Machine-learning estimates, not calculations

Q: What does ML-r²SCAN+rVV10 give for P42/mnm MoO2(101) on I4/mcm KInTe2(211) (remark: this method failed a lab check: work of separation)?
A: The ideal work of separation (W_sep) is 0.86 J/m2.

Task: estimate the ML-r²SCAN+rVV10 result for KHoS2(0001) with a PrMg(110) overlayer (remark: this method failed a lab check: work of separation).
Answer: ideal work of separation (W_sep) 0.12 J/m2

Q: What does ML-r²SCAN+rVV10 give for LaSeF(10-12) with an YPtSb(110) overlayer?
A: The ideal work of separation (W_sep) is 1.11 J/m2.

Q: What does ML-r²SCAN+rVV10 give for BaPd(010) with a PtCoO2(01-12) overlayer?
A: The ideal work of separation (W_sep) is 1.55 J/m2.

Q: What does ML-r²SCAN+rVV10 give for P6/mmm YB2(11-20) on Fm-3m RbCl(110) (remark: this method failed a lab check: work of separation)?
A: The ideal work of separation (W_sep) is 0.54 J/m2.

Q: What does ML-r²SCAN+rVV10 give for Ni3Ge(111) with an Au(111) overlayer?
A: The ideal work of separation (W_sep) is 2.78 J/m2.

Q: What does ML-r²SCAN+rVV10 give for Pd(100) with a Ru5Si3(010) overlayer?
A: The ideal work of separation (W_sep) is 4.06 J/m2.

Task: estimate the ML-r²SCAN+rVV10 result for ZnIn2Se4(100) with an YSe(100) overlayer (remark: this method failed a lab check: work of separation).
Answer: ideal work of separation (W_sep) 0.98 J/m2

Q: What does ML-r²SCAN+rVV10 give for the V(110)–MoB2(10−14) interface (remark: this method has passed no lab check, and failed one on pairs that react)?
A: The separation work is 5.14 J/m2.

Task: estimate the ML-r²SCAN+rVV10 result for V3Ge(100) with a W5Si3(100) overlayer.
Answer: ideal work of separation (W_sep) 3.71 J/m2

Task: estimate the ML-r²SCAN+rVV10 result for PrOCl(001) with a TiW(100) [bcc (100)] overlayer (remark: this method failed a lab check: work of separation).
Answer: ideal work of separation (W_sep) 0.71 J/m2

Task: estimate the ML-r²SCAN+rVV10 result for Li2S(110) with an AlInP2(100) [zincblende (110)] overlayer.
Answer: ideal work of separation (W_sep) 1.48 J/m2